Approximate values from a learned model for materials that may not exist (not calculations)

compound; theory; remark; Schottky barrier height for electrons [eV]
Cu3Sn(001) (Pmmn)/CdS(110) (F-43m) Schottky contact; ML-r²SCAN+rVV10 with HSE06 band edges; this method failed a lab check; 0.30
NiSi2(110) (Fm-3m)/GaPO4(0001) (P3121) Schottky contact; ML-r²SCAN+rVV10 with HSE06 band edges; this method failed a lab check; 2.43
Hf5Si3(0001) (P63/mcm)/GaGeTe(0001) (R-3m) Schottky contact; ML-r²SCAN+rVV10 with HSE06 band edges; this method failed a lab check; 0.70
P-6m2 WN(0001) on R-3m Tl2O(0001); ML-r²SCAN+rVV10 with HSE06 band edges; this method failed a lab check; -0.16
TaAs(001) (I41md)/In2S3(001) (I41/amd) Schottky contact; ML-r²SCAN+rVV10 with HSE06 band edges; this method failed a lab check; 0.11
La2BiO2(101) (I4/mmm)/Na2PtO2(010) (Immm) Schottky contact; ML-r²SCAN+rVV10 with HSE06 band edges; this method failed a lab check; 1.27
PtSn2(111) (Fm-3m)/ZnSb2O6(101) (P42/mnm) Schottky contact; ML-r²SCAN+rVV10 with HSE06 band edges; this method failed a lab check; -0.16
RuAl(110) (Pm-3m)/AlP(110) (F-43m) Schottky contact; ML-r²SCAN+rVV10 with HSE06 band edges; this method failed a lab check; 0.60
NiB(111) (Cmcm)/B(01-12) (R-3m) Schottky contact; ML-r²SCAN+rVV10 with HSE06 band edges; this method failed a lab check; 1.56
Cmc21 WP2(010) on R-3c GaF3(10-11); ML-r²SCAN+rVV10 with HSE06 band edges; this method failed a lab check; 1.78
Zr(0001) (P63/mmc)/NaI(100) (Fm-3m) Schottky contact; ML-r²SCAN+rVV10 with HSE06 band edges; this method failed a lab check; 0.75
Co2MnSi(111) (Fm-3m)/Sr2ZnN2(001) (I4/mmm) Schottky contact; ML-r²SCAN+rVV10 with HSE06 band edges; this method failed a lab check; 0.46
P63/mmc Mg(10-10) on Pmc21 AlGaN2(110) [wurtzite (10-10)], fit 2; ML-r²SCAN+rVV10 with HSE06 band edges; this method failed a lab check; 1.93
ZrSi(001) (Cmcm)/AlInN2(010) (Pmc21) [wurtzite (10-10)] Schottky contact; ML-r²SCAN+rVV10 with HSE06 band edges; this method failed a lab check; 0.38
Co2MnSi(110) (Fm-3m)/ZnF2(100) (P42/mnm) Schottky contact; ML-r²SCAN+rVV10 with HSE06 band edges; this method failed a lab check; 1.79
TaSe3(10-1) (P21/m)/AlGaN2(010) (Pmc21) [wurtzite (10-10)] Schottky contact; ML-r²SCAN+rVV10 with HSE06 band edges; this method failed a lab check; 2.57
Ag2F(10-10) (P-3m1)/Ba2OTe(001) (P4/nmm) Schottky contact; ML-r²SCAN+rVV10 with HSE06 band edges; this method failed a lab check; 1.62
NiSi2(110) (Fm-3m)/Sr2GeSe4(100) (Ama2) Schottky contact; ML-r²SCAN+rVV10 with HSE06 band edges; this method failed a lab check; 0.91
RuO2(100) (P42/mnm)/Al2O3(100) (C2/m) Schottky contact; ML-r²SCAN+rVV10 with HSE06 band edges; this method failed a lab check; 4.17
V2AlC(0001) (P63/mmc)/Hf2N2S(0001) (P-3m1) Schottky contact; ML-r²SCAN+rVV10 with HSE06 band edges; this method failed a lab check; -0.15
LiTl(110) (Pm-3m)/BN(0001) (P63/mmc) Schottky contact, coincidence cell 2; ML-r²SCAN+rVV10 with HSE06 band edges; this method failed a lab check; 1.96
TaC(100) (Fm-3m)/NiF2(100) (P42/mnm) Schottky contact; ML-r²SCAN+rVV10 with HSE06 band edges; this method failed a lab check; 2.09
Co2AlSi2(0001) (P-3m1)/BAs(110) (F-43m) Schottky contact; ML-r²SCAN+rVV10 with HSE06 band edges; this method failed a lab check; 1.29
Al(111) (Fm-3m)/NaNO3(0001) (R-3c) Schottky contact; ML-r²SCAN+rVV10 with HSE06 band edges; this method failed a lab check; 1.02